1. rhombohedral beryllium monoxide [R3m]: ML-r²SCAN (remark: without LO-TO splitting) highest optical phonon frequency at Γ 904 cm^-1
2. rhombohedral PbSn$_6$Au$_{10}$ [R$\bar{3}$m]: ML-r²SCAN+rVV10 (remark: without LO-TO splitting) highest optical phonon frequency at Γ 157 cm^-1
3. CuIn4SnSe8 [R3m]: ML-r²SCAN (remark: without LO-TO splitting) highest optical phonon frequency at Γ 219 cm^-1
4. Lu2Ge2O7 [C2/m]: ML-PBE0 (remark: without LO-TO splitting) highest optical phonon frequency at Γ 961 cm^-1
5. trigonal Bi$_4$PbAu$_2$ [P3m1]: ML-r²SCAN (remark: without LO-TO splitting) highest optical phonon frequency at Γ 129 cm^-1
6. orthorhombic Na$_2$FeF$_5$ [Immm]: ML-r²SCAN+U (remark: without LO-TO splitting) highest optical phonon frequency at Γ 555 cm^-1
7. K3TeBr5 [I4/mcm]: ML-r²SCAN+rVV10 (remark: without LO-TO splitting) highest optical phonon frequency at Γ 208 cm^-1
8. tetragonal Ca$_2$VO$_4$ [I4/mmm]: ML-r²SCAN+U+rVV10 (remark: without LO-TO splitting) highest optical phonon frequency at Γ 692 cm^-1
9. Ba3Ta6Si4O26 [P-62m]: ML-r²SCAN (remark: without LO-TO splitting) highest optical phonon frequency at Γ 1145 cm^-1
10. Rb2AgTaS4 [Fddd]: ML-r²SCAN+rVV10 (remark: without LO-TO splitting) highest optical phonon frequency at Γ 432 cm^-1
11. orthorhombic CaTh(BO$_3$)$_2$ [Pmn2$_1$]: ML-HSE (remark: without LO-TO splitting) highest optical phonon frequency at Γ 1361 cm^-1
12. MnO₈WY₂ [Cmmm, no. 65]: ML-r²SCAN+U (remark: without LO-TO splitting) highest optical phonon frequency at Γ 846 cm^-1
13. ScB3O6 [C2/m]: ML-r²SCAN (remark: without LO-TO splitting) highest optical phonon frequency at Γ 1476 cm^-1
14. tetragonal strontium tungsten oxide [I4$_1$/a]: ML-HSE (remark: without LO-TO splitting) highest optical phonon frequency at Γ 950 cm^-1
15. rhombohedral SrAlIn$_2$Ge [R$\bar{3}$m]: ML-r²SCAN (remark: without LO-TO splitting) highest optical phonon frequency at Γ 263 cm^-1
16. monoclinic Sr$_2$Li$_{20}$In$_2$Fe$_3$Pb$_3$O$_{30}$ [C2]: ML-r²SCAN+U (remark: without LO-TO splitting) highest optical phonon frequency at Γ 702 cm^-1